Estimates for ideal, clean interfaces

According to estimated r2SCAN+rVV10, calcium oxide (100) (Fm-3m) grown on magnesium tungstate (110) (P2/c) has a work of separation of 0.78 J/m^2.
At the estimated r2SCAN+rVV10 level, Cu3Au(111)/MgB-terminated magnesium diboride (10−14) (aluminium diboride structure) (remark: this method has passed no lab check, and failed one on pairs that react) shows a work of separation of 2.52 J/m^2.
According to estimated r2SCAN+rVV10, Zr3O(0001) (R-3c) grown on bismuth selenide (0001) (R-3m) (remark: this method failed a lab check: work of separation) has a work of separation of 2.62 J/m^2.
At the estimated r2SCAN+rVV10 level, P63/mmc MnBi(10-10) on Pnma PdGe(011) shows a work of separation of 1.56 J/m^2.
At the estimated r2SCAN+rVV10 level, VTc(111) (Pm-3m) grown on hafnium dodecaboride (100) (Fm-3m) shows a work of separation of 5.21 J/m^2.
According to estimated r2SCAN+rVV10, silver subfluoride (01-11) (P-3m1) grown on titanium carbide (100) (Fm-3m) has a work of separation of 1.78 J/m^2.
At the estimated r2SCAN+rVV10 level, tungsten mononitride (10-10) (P-6m2) grown on barium hydride chloride (101) (P4/nmm) (remark: this method failed a lab check: work of separation) shows a work of separation of 0.62 J/m^2.
At the estimated r2SCAN+rVV10 level, V3S(100) (I-42m) grown on palladium(110) (Fm-3m) shows a work of separation of 3.99 J/m^2.
According to estimated r2SCAN+rVV10, I41/amd ScVO4(101) on P21/c LaVO4(010) has a work of separation of 1.08 J/m^2.
According to estimated r2SCAN+rVV10, nickel subsulfide (10-11) (R32) grown on silver indium oxide (01-12) (R-3m) (remark: this method failed a lab check: work of separation) has a work of separation of 0.95 J/m^2.
According to estimated r2SCAN+rVV10, tungsten carbide (11-20) (P-6m2) grown on CsCuO(010) (Cmcm) (remark: this method failed a lab check: work of separation) has a work of separation of 0.62 J/m^2.
At the estimated r2SCAN+rVV10 level, Im-3m Na(110) on P63/mcm Ti5Si3(10-11) shows a work of separation of 1.15 J/m^2.
According to estimated r2SCAN+rVV10, trinickel phosphide (100) (I-4) grown on Ca4As2O(001) (I4/mmm) (remark: this method failed a lab check: work of separation) has a work of separation of 1.78 J/m^2.
According to estimated r2SCAN+rVV10, Pnma NiSi(001) on R-3m SrCeN2(10-14) (remark: this method failed a lab check: work of separation) has a work of separation of 1.95 J/m^2.
At the estimated r2SCAN+rVV10 level, Nb5B6(010) (Cmmm) grown on molybdenum monocarbide (10-10) (P-6m2) shows a work of separation of 5.46 J/m^2.
According to estimated r2SCAN+rVV10, zirconium(10-10) (P63/mmc) grown on dicalcium silicate (110) (Pnma) (remark: this method failed a lab check: work of separation) has a work of separation of 1.09 J/m^2.
According to estimated r2SCAN+rVV10, lanthanum dihydride (111) (Fm-3m) grown on lanthanum copper oxysulfide (001) (P4/nmm) (remark: this method failed a lab check: work of separation) has a work of separation of 1.41 J/m^2.
According to estimated r2SCAN+rVV10, Co2Al9(001) (P21/c) grown on trinickel phosphide (100) (I-4) has a work of separation of 3.54 J/m^2.
At the estimated r2SCAN+rVV10 level, Ti3AlN(110) (Pm-3m) grown on copper germanium telluride (010) (Imm2) shows a work of separation of 3.12 J/m^2.
According to estimated r2SCAN+rVV10, gallium selenide (0001) (P-6m2) grown on lanthanum nitride (100) (Fm-3m) has a work of separation of 0.47 J/m^2.
According to estimated r2SCAN+rVV10, P-3m1 PtSe2(0001) on I41/a CaWO4(112) (remark: this method failed a lab check: work of separation) has a work of separation of 0.3 J/m^2.
According to estimated r2SCAN+rVV10, copper(100) (Fm-3m) grown on AuSn4(110) (Ccce) has a work of separation of 2.22 J/m^2.
According to estimated r2SCAN+rVV10, PdP2O6(210) (Pmna) grown on bismuth triiodide (01-12) (R-3) has a work of separation of 1.03 J/m^2.
At the estimated r2SCAN+rVV10 level, chromium monoboride (010) (Cmcm) grown on SmSF(001) (P4/nmm) (remark: this method failed a lab check: work of separation) shows a work of separation of 2.01 J/m^2.
At the estimated r2SCAN+rVV10 level, Ta5B6(111) (Cmmm) grown on lanthanum oxychloride (001) (P4/nmm) (remark: this method failed a lab check: work of separation) shows a work of separation of 0.72 J/m^2.
According to estimated r2SCAN+rVV10, Im-3m Nb(100) on Pm-3m RbCaF3(110) (remark: this method failed a lab check: work of separation) has a work of separation of 0.87 J/m^2.
At the estimated r2SCAN+rVV10 level, silver copper sulfide (100) (Cmcm) grown on indium monoselenide (0001) (R3m) shows a work of separation of 0.24 J/m^2.
At the estimated r2SCAN+rVV10 level, rhodium(111) (Fm-3m) grown on barium tungstate (101) (I41/a) (remark: this method failed a lab check: work of separation) shows a work of separation of 0.74 J/m^2.
According to estimated r2SCAN+rVV10, carbon(0001) (P63/mmc) grown on boron phosphide (111)B (F-43m) (remark: this method failed a lab check: work of separation) has a work of separation of 0.34 J/m^2.
According to estimated r2SCAN+rVV10, chromium(110)/tungsten dioxide (100) (tugarinovite structure) (remark: this method has passed no lab check, and failed one on pairs that react) has a work of separation of 2.91 J/m^2.
According to estimated r2SCAN+rVV10, copper(111) (Fm-3m) grown on Cu3Au(110) (Pm-3m) has a work of separation of 3.05 J/m^2.
At the estimated r2SCAN+rVV10 level, iron(110) (Im-3m) grown on ruthenium aluminide (110) (Pm-3m) shows a work of separation of 4.31 J/m^2.